These calculated values have been blurred a little, so none is exact

4H-CSi (P63mc), vanadium substitutional on silicon neighboring a beryllium substitutional on silicon | approximate HSE06 | pairing energy (energy released on pairing) for neutral defects 1.59 eV
polar orthorhombic HfO2, O vacancy beside Al in place of one Hf atom | approximate HSE06 | reaction energy gain for Al_Hf(-1) + v_O(+1) → Al_Hf–v_O(0) 1.03 eV
β-Ga2O3, silicon in place of one gallium atom beside germanium in place of one gallium atom | approximate HSE06 | pair binding energy for a Fermi level at the conduction band's bottom -0.16 eV
zinc-blende InP (F-43m), S_P-V_In complex | approximate HSE06 (remark: S_P–v_In can rearrange into a lower defect; v_In can rearrange into a lower defect) | pair binding energy at total charge -1 1.76 eV
wurtzite GaN, complex of Si on the Ga site and interstitial H | approximate HSE06 | complex binding energy with E_F at mid-gap -0.64 eV
α-quartz SiO2 (P3221), nearest-neighbour configuration of Ga substituting for Si and N at a site normally held by O | approximate HSE06 | complex binding energy, Ga_Si(0) + N_O(+1) → Ga_Si–N_O(+1) 2.46 eV
bixbyite In2O3, substitutional W on the In site and the Mg-on-In substitution on neighbouring sites | approximate HSE06 | complex binding energy, Mg_In(-1) + W_In(+3) → Mg_In–W_In(+2) 1 eV
2H-AlN, Ga substituting for Al next to interstitial H | approximate HSE06 | binding energy (attraction positive) for Ga_Al(0) + H_i(+1) → Ga_Al–H_i(+1) -0.11 eV
diamond cubic Si (Fd-3m), V_Si-Li_i complex | approximate HSE06 (remark: the atom fills the vacancy) | binding energy at E_F = mid-gap 0.6 eV
Si2N2O (Cmc21), single H interstitial immediately neighbouring the N-on-O substitution | approximate HSE06 | binding energy (positive if they attract) (between neutral defects) 5.15 eV
zinc-blende SiGe (F-43m), vacancy of Si next to a vacancy of Si, an ordered alloy | approximate HSE06 (remark: v_Si–v_Si(0) can rearrange into a lower defect; v_Si–v_Si can rearrange into a lower defect) | complex binding energy with E_F at mid-gap 0.59 eV
cubic AlAs, O_As-V_Al complex | approximate HSE06 (remark: v_Al can rearrange into a lower defect) | binding energy (positive if they attract) (Fermi level at mid-gap) 2.44 eV
cubic BAs (F-43m), vacancy of As next to a vacancy of B | approximate HSE06 (remark: v_As–v_B can rearrange into a lower defect; v_As(-1) can rearrange into a lower defect) | binding energy (positive if they attract) (Fermi level at the conduction band's bottom) 1.56 eV
wurtzite ZnO, magnesium replacing a zinc atom paired with a Zn_i interstitial | approximate HSE06 (remark: Mg_Zn–Zn_i(+2) has rearranged away from the named sites) | binding energy, neutral complex from neutral partners 0.01 eV
cuprite Cu2O, Zn_Cu-H_i pair | approximate HSE06 | complex binding energy, Zn_Cu(+1) + H_i(+1) → Zn_Cu–H_i(+2) -0.08 eV
bulk 2H-WSe2, nearest-neighbour pair of the Se vacancy and Cl on the Se sublattice | approximate HSE06 | E_B (neutral) 1.17 eV